Properties predicted by machine learning (not first-principles results)

Calculations on the Hg self-interstitial in HgMgTe2 (P-4m2) with ML-HSE (remark: further charges may be stable) yield a (+1/0) defect level above the top of the valence band of 1.27 eV.

Calculations on antisite Cs on the Mg sublattice in MgLaCsTe3 (Cmcm) with ML-HSE (remark: further charges may be stable) yield a (+1/0) defect level above the top of the valence band of 0.54 eV.

Calculations on Zn on the Cu site in Cu3AgO2 (R-3m) with ML-HSE (remark: further charges may be stable) yield a (+1/0) defect level above the top of the valence band of 1.44 eV.

With ML-r2SCAN with HSE06 band edges, we obtain for interstitial H in Zr3N4 (Pnma) (remark: further charges may be stable) a (+1/0) defect level above the top of the valence band of 1.96 eV.